Estimated by a model fitted to DFT

Formula; Space group; Case; Functional; Remark; Result
corundum (Al2O3); -; substitutional C on the Al site immediately neighbouring substitutional Te on the O site; estimated HSE06; shallow levels aren't counted; ε(+1/0) above the valence band maximum 4.83 eV
monoclinic ZrO2; -; Ba_Zr-P_Zr complex; estimated HSE06; shallow levels aren't counted; thermodynamic +1/-1 level above the valence band 1.63 eV
HfO2; Pca21; Te at a site normally held by O and Nb on the Hf sublattice on neighbouring sites; ML-HSE06; shallow levels aren't counted; -4/-5 ionization level above the VBM 5.92 eV
α-GaN; -; first-neighbour pair formed by the O interstitial and the C_N substitutional defect; estimated HSE06; shallow levels aren't counted; +4/+3 charge-state transition energy above the VBM 0.2 eV